Machine-learning estimates, not calculations

ML-predicted HSE06 run on polar orthorhombic HfO2 (Pca21), Ti substituting for Hf paired with a W_Hf substitution finished: binding energy (positive if they attract) (Ti_Hf(-2) + W_Hf(-4) → Ti_Hf–W_Hf(-6)) = -0.86 eV
ML-predicted HSE06 hybrid DFT run on α-aluminum oxide, pair made of vanadium at an interstitial site and substitutional Cl on the O site finished: binding energy (positive if they attract) (between neutral defects) = 1.93 eV
ML-estimated HSE06 run on 4H-SiC (P63mc), Sn on Si's site next to interstitial H finished: binding energy for Sn_Si(0) + H_i(-1) → Sn_Si–H_i(-1) = 0.14 eV
estimated HSE06 run on alpha-Ge, nearest-neighbor pair of a Ge vacancy and Bi at a Ge site finished: Fermi-level-dependent binding energy at the valence band's top = 1.16 eV
ML-predicted HSE06 run on wurtzite AlN, V_Al-Li_i pair finished: binding energy with the Fermi level at the conduction band's bottom = 3.73 eV
ML-HSE06 run on molybdenite (MoS2) (P63/mmc), Zr on the Mo site paired with a Li interstitial finished: pair binding energy at total charge -1 = 0.82 eV
ML-predicted HSE06 run on α-quartz SiO2, interstitial Na in the first coordination shell of As at a site normally held by Si finished: binding energy (positive if they attract) (As_Si(0) + Na_i(+1) → As_Si–Na_i(+1)) = 0.32 eV
ML-estimated HSE06 run on anatase TiO2, 1NN complex of one Co atom in an interstitial position with interstitial H finished: pair binding energy at total charge +2 = -0.03 eV
ML-estimated HSE06 run on wurtzite GaN (P63mc), C replacing a Ga atom next to a Ta atom occupying a Ga site finished: charge-neutral pair binding energy = 1.12 eV
ML-HSE06 run on silicon, first-neighbour pair formed by the Cu interstitial and a single Bi atom replacing Si finished: energy released by the reaction Bi_Si(0) + Cu_i(0) → Bi_Si–Cu_i(0) = 0.31 eV
surrogate HSE06 run on bixbyite In2O3, first-neighbour pair formed by interstitial Ni and an extra Be atom between lattice sites finished: energy gain upon Be_i(+2) + Ni_i(0) + 2 e⁻ → Be_i–Ni_i(0) = 0.25 eV